Task: estimate the ML-r2SCAN+rVV10 result for R-3m KErS2(10-11) on P4/nmm BaHCl(001) (remark: this method failed a lab check).
Answer: work of separation 0.4 J/m²

Task: estimate the ML-r2SCAN+rVV10 result for the WC(11-20)/Ta<sub>5</sub>Si<sub>3</sub>(101) interface (remark: this method failed a lab check).
Answer: work of separation 5.0 J/m²

Q: What does ML-r2SCAN+rVV10 give for the AlGaN<sub>2</sub>(100) [wurtzite (11-20)]/hexagonal BN(0001) interface (remark: this method failed a lab check)?
A: The work of separation is 0.4 J/m².

Q: What does ML-r2SCAN+rVV10 give for the YSe(100)/TiP<sub>2</sub>S<sub>6</sub>(110) interface (remark: this method failed a lab check)?
A: The work of separation is 1.2 J/m².

Task: estimate the ML-r2SCAN+rVV10 result for the AgCuS(100)/InGaP<sub>2</sub>(001) [zincblende (100)] interface (remark: this method failed a lab check).
Answer: work of separation 1.1 J/m²

Task: estimate the ML-r2SCAN+rVV10 result for the Al(111)/FeRh(100) interface (remark: this method failed a lab check).
Answer: work of separation 4.7 J/m²

Task: estimate the ML-r2SCAN+rVV10 result for the BaCu<sub>4</sub>S<sub>3</sub>(011)/ZnO(10-10) interface (remark: this method failed a lab check).
Answer: work of separation 1.0 J/m²

Task: estimate the ML-r2SCAN+rVV10 result for the cubic GeTe(100)/ScAl<sub>3</sub>(100) interface (remark: this method failed a lab check).
Answer: work of separation 1.5 J/m²

Q: What does ML-r2SCAN+rVV10 give for P63/mmc Ti2AlC(0001) on F-43m ZnSe(110) (remark: this method failed a lab check)?
A: The work of separation is 2.6 J/m².

Task: estimate the ML-r2SCAN+rVV10 result for P21/m Nb2Se3(10-1) on I41/amd Sn(110) (remark: this method failed a lab check).
Answer: work of separation 0.6 J/m²

Task: estimate the ML-r2SCAN+rVV10 result for the CdTe(100)/InP(100) interface (remark: this method failed a lab check).
Answer: work of separation 1.9 J/m²

Q: What does ML-r2SCAN+rVV10 give for the Na<sub>3</sub>As(0001)/V<sub>3</sub>Sb(110) interface, fit 2 (remark: this method failed a lab check)?
A: The work of separation is 1.8 J/m².

Q: What does ML-r2SCAN+rVV10 give for Pm-3m SrZrO3(110) on C2221 BaNb2O6(021), fit 3 (remark: this method failed a lab check)?
A: The work of separation is 1.4 J/m².

Q: What does ML-r2SCAN+rVV10 give for Cm AlGa3N4(010) [wurtzite (11-20)] on Pnma Sb2S3(100) (remark: this method failed a lab check)?
A: The work of separation is 0.6 J/m².

Task: estimate the ML-r2SCAN+rVV10 result for the WS<sub>2</sub>(0001)/AlInAs<sub>2</sub>(100) [zincblende (110)] interface (remark: this method failed a lab check).
Answer: work of separation 0.2 J/m²

Task: estimate the ML-r2SCAN+rVV10 result for the AgBr(100)/AlP(100) interface (remark: this method failed a lab check).
Answer: work of separation 1.2 J/m²

Task: estimate the ML-r2SCAN+rVV10 result for the CdBr<sub>2</sub>(0001) [4H polytype]/Ag<sub>2</sub>BaS<sub>2</sub>(0001) interface (remark: this method failed a lab check).
Answer: work of separation 0.3 J/m²

Task: estimate the ML-r2SCAN+rVV10 result for the V<sub>2</sub>MoO<sub>8</sub>(010)/HoS(100) interface (remark: this method failed a lab check).
Answer: work of separation 3.3 J/m²

Q: What does ML-r2SCAN+rVV10 give for the Ta(100)/Cu<sub>2</sub>HgGeS<sub>4</sub>(110) interface (remark: this method failed a lab check)?
A: The work of separation is 3.8 J/m².

Task: estimate the ML-r2SCAN+rVV10 result for the Mo<sub>5</sub>Si<sub>3</sub>(110)/InGaP<sub>2</sub>(100) [zincblende (110)] interface (remark: this method failed a lab check).
Answer: work of separation 2.5 J/m²

Q: What does ML-r2SCAN+rVV10 give for the SrF<sub>2</sub>(111)/CuAl(001) interface (remark: this method failed a lab check)?
A: The work of separation is 0.8 J/m².

Q: What does ML-r2SCAN+rVV10 give for P-3m1 PdTe2(0001) on Cmce Bi2TeO6(110) (remark: this method failed a lab check)?
A: The work of separation is 0.5 J/m².

Q: What does ML-r2SCAN+rVV10 give for the Lu<sub>2</sub>Ti<sub>2</sub>O<sub>7</sub>(110)/cubic ZrO<sub>2</sub>(110) interface (remark: this method failed a lab check)?
A: The work of separation is 2.2 J/m².

Q: What does ML-r2SCAN+rVV10 give for the CuInSe<sub>2</sub>(110)/RuTe<sub>2</sub>(100) interface (remark: this method failed a lab check)?
A: The work of separation is 0.8 J/m².